Neural-network predictions for known or invented materials:

ML-r2SCAN run on tetragonal ScZrRuTi (space group No. 99) finished: predicted band gap = 0.00 eV